Crystal & Symmetry & System & Theory & Median lifetime (heat carriers) [ps] \\
\hline
RbLaSeTe & P-3m1, trigonal & at 300 K & ML-r²SCAN+rVV10 & 11 \\
Ba2O3 & R-3, rhombohedral & at 300 K & ML-r²SCAN+rVV10 & 5 \\
LaTl3(BO3)4 & C2/c, monoclinic & at 300 K & ML-r2SCAN meta-GGA & 4.1 \\
ZnCuF4 & Cmc2_1, orthorhombic & at 300 K & ML-r2SCAN meta-GGA & 4 \\
Be9Zn3Te6S2Cl8 & Fddd, orthorhombic & at 300 K & ML-r²SCAN+rVV10 & 18 \\
ZrCuS3 & P-1, triclinic & at 300 K & ML-r2SCAN meta-GGA & 11 \\
MgCdO2 & P3m1, trigonal & at 300 K & ML-r2SCAN meta-GGA & 14 \\
Ni5(SeO3)4Br2 & P-1, triclinic & at 300 K & ML-r²SCAN+U & 12 \\
half-Heusler YPtSb & - & at 300 K & ML-r2SCAN meta-GGA & 13 \\
AcBiO3 & R3c & at 300 K & ML-r2SCAN meta-GGA & 10 \\
Sc21Sn7Ge3SbTe48 & P-1, triclinic & at 300 K & ML-r2SCAN meta-GGA & 16 \\
PbNi2GeO6 & R3, rhombohedral & at 300 K & ML-r²SCAN+U & 25 \\
Mg2TiSiN4 & Pmn2_1, orthorhombic & at 300 K & ML-r2SCAN meta-GGA & 31 \\
SrSi4O9 & P-6c2 & at 300 K & ML-r2SCAN meta-GGA & 3.1 \\
Cs4Y2CuSb3S10 & I222, orthorhombic & at 300 K & ML-r2SCAN meta-GGA & 7 \\
Rb2KVSe3S & Pnma & at 300 K & ML-r²SCAN+rVV10 & 3.0 \\
Na2PbV4Se12 & I-4, tetragonal & at 300 K & ML-r2SCAN meta-GGA & 5 \\
Zn2InAlSe2O2 & P1, triclinic & at 300 K & ML-r2SCAN meta-GGA & 9 \\
Mg2GaGeSe2S2 & C2 & at 300 K & ML-r2SCAN meta-GGA & 22 \\
MgGeF6 & P-31c, trigonal & at 300 K & ML-r2SCAN meta-GGA & 8 \\
SnCd2BeSe4 & I-4 & at 300 K & ML-r²SCAN+rVV10 & 16 \\
Na10LiAl11O22 & Cm, monoclinic & at 300 K & ML-r2SCAN meta-GGA & 7 \\
Ca5Sn2P6 & Pbam, orthorhombic & at 300 K & ML-r2SCAN meta-GGA & 7 \\
AgZn2BTe4 & I-42m & at 300 K & ML-r²SCAN+rVV10 & 47 \\